Machine-learning estimates for known or invented materials (not simulated directly).

At the ML-HSE06 level, a C-on-Al antisite (C_{Al}) in Al₉C₉Ho₂Y (No. 1) (remark: further charges may be stable; 4f levels left out) shows a (+/0) level relative to the valence band maximum of 1.0 eV.
According to ML-r²SCAN with HSE06 band edges, Mg on Cu's site in Cu2ZnSnSe4 (I-4) (remark: further charges may be stable) has a (+/0) level relative to the valence band maximum of 0.8 eV.
According to ML-DD-RSH-CAM, Co substituting for Ti (Co_{Ti}) in CaTiO₃ (calcium titanate) (No. 107) (remark: further charges may be stable) has a (+/0) level relative to the valence band maximum of 0.9 eV.
At the ML-HSE06 level, an Al self-interstitial (Alᵢ) in AgAlS₂ (silver aluminum sulfide) (No. 122) (remark: further charges may be stable) shows a (+/0) level relative to the valence band maximum of 2.7 eV.
According to ML-r²SCAN with HSE06 band edges, a vanadium self-interstitial in AgVO₃ (silver metavanadate) (No. 8) (remark: further charges may be stable) has a (+/0) level relative to the valence band maximum of 2.0 eV.
According to ML-HSE06, O vacancy in TlAsTeO6 (P312) (remark: further charges may be stable) has a (+/0) level relative to the valence band maximum of 1.2 eV.
At the ML-r²SCAN with HSE06 band edges level, Ni on Sn's site in BaSnF6 (R-3) (remark: further charges may be stable) shows a (+/0) level relative to the valence band maximum of 1.2 eV.
According to ML-HSE06, Mn substituting for In (Mn_{In}) in ZnInGaO₄ (indium gallium zinc oxide) (No. 160) (remark: further charges may be stable) has a (+/0) level relative to the valence band maximum of 1.1 eV.